Surrogate-model predictions

Task: estimate the ML-predicted r²SCAN+rVV10 result for P42/mnm MoO2(100) on top of R-3m AgScO2(11-20) (remark: this method failed a lab check: work of separation).
Answer: work of separation (WoS) 0.85 J/m^2

Task: estimate the ML-predicted r²SCAN+rVV10 result for I41md TaP(001) on I4/mmm In(101).
Answer: work of separation (WoS) 3.21 J/m^2

Task: estimate the ML-predicted r²SCAN+rVV10 result for the interface between Os(0001) and MoO2(010) (remark: this method has passed no lab check, and failed one on pairs that react).
Answer: interfacial cleavage energy 2.1 J/m^2

Q: What does ML-predicted r²SCAN+rVV10 give for P63/mmc Os(0001) on top of R-3m PdCoO2(0001)?
A: The work of separation (WoS) is 6.05 J/m^2.

Task: estimate the ML-predicted r²SCAN+rVV10 result for Pm-3m SmRh(110) on top of P3121 GaAsO4(01-12) (remark: this method failed a lab check: work of separation).
Answer: work of separation (WoS) 2.71 J/m^2

Task: estimate the ML-predicted r²SCAN+rVV10 result for P6222 TaGe2(0001) on F-43m ZnTe(111)B (remark: this method failed a lab check: work of separation).
Answer: work of separation (WoS) 1.08 J/m^2

Q: What does ML-predicted r²SCAN+rVV10 give for Fm-3m Pt(111) on top of Pm-3m SrHg(100)?
A: The work of separation (WoS) is 3.17 J/m^2.

Q: What does ML-predicted r²SCAN+rVV10 give for P4/mbm Ta3B2(111) on top of Pm-3m NiAl(111)?
A: The work of separation (WoS) is 4.76 J/m^2.

Task: estimate the ML-predicted r²SCAN+rVV10 result for Pmmn Ag3Sn(001) on top of I41/amd ScVO4(110) (remark: this method failed a lab check: work of separation).
Answer: work of separation (WoS) 0.47 J/m^2

Q: What does ML-predicted r²SCAN+rVV10 give for Im-3m Nb(100) on top of R-3m RbDyS2(10-11) (remark: this method failed a lab check: work of separation)?
A: The work of separation (WoS) is 1.52 J/m^2.

Task: estimate the ML-predicted r²SCAN+rVV10 result for Pm-3m SrTiO3(100) on Pm-3m KZnF3(100).
Answer: work of separation (WoS) 2.11 J/m^2

Task: estimate the ML-predicted r²SCAN+rVV10 result for Pm-3n Nb3Au(111) on top of P21/m Pt6Si5(001).
Answer: work of separation (WoS) 3.92 J/m^2

Q: What does ML-predicted r²SCAN+rVV10 give for F-43m InP(110) on top of Pbcn MgTe2O5(110)?
A: The work of separation (WoS) is 0.58 J/m^2.

Task: estimate the ML-predicted r²SCAN+rVV10 result for P63/mmc Ti2AlC(0001) on top of P213 RuSi(110) (remark: this method failed a lab check: work of separation).
Answer: work of separation (WoS) 4.52 J/m^2

Task: estimate the ML-predicted r²SCAN+rVV10 result for I41/amd ScVO4(101) on top of Cmcm La3TaO7(001).
Answer: work of separation (WoS) 1.71 J/m^2

Task: estimate the ML-predicted r²SCAN+rVV10 result for I4/mmm NbGa3(112) on top of Im-3m Nb(110).
Answer: work of separation (WoS) 3.81 J/m^2

Task: estimate the ML-predicted r²SCAN+rVV10 result for R-3m Bi2Te2Se(0001) on P-3m1 CaI2(0001).
Answer: work of separation (WoS) 0.21 J/m^2

Q: What does ML-predicted r²SCAN+rVV10 give for Fm-3m ScSe(100) on top of P4/mmm SrNb4O6(001)?
A: The work of separation (WoS) is 1.11 J/m^2.

Q: What does ML-predicted r²SCAN+rVV10 give for Pm-3m HfRu(111) on top of Pm-3m BaNbO3(100)?
A: The work of separation (WoS) is 2.63 J/m^2.

Q: What does ML-predicted r²SCAN+rVV10 give for the interface between Ga(010) and TiB(101) (remark: this method has passed no lab check, and failed one on pairs that react)?
A: The interfacial cleavage energy is 2.93 J/m^2.

Task: estimate the ML-predicted r²SCAN+rVV10 result for Cmcm TiSi2(010) on R-3m NaInSe2(10-14) (remark: this method failed a lab check: work of separation).
Answer: work of separation (WoS) 1.39 J/m^2

Task: estimate the ML-predicted r²SCAN+rVV10 result for Pm-3m ScPt(111) on Pm-3m Cu3Au(111).
Answer: work of separation (WoS) 2.89 J/m^2

Q: What does ML-predicted r²SCAN+rVV10 give for Fm-3m Pt(110) on top of Pbam PbZrO3(100) (remark: this method failed a lab check: work of separation)?
A: The work of separation (WoS) is 1.32 J/m^2.

Task: estimate the ML-predicted r²SCAN+rVV10 result for R-3 Ba2BiSbO6(11-20) on top of Imma Zn2SnO4(010) [spinel (110)].
Answer: work of separation (WoS) 1.59 J/m^2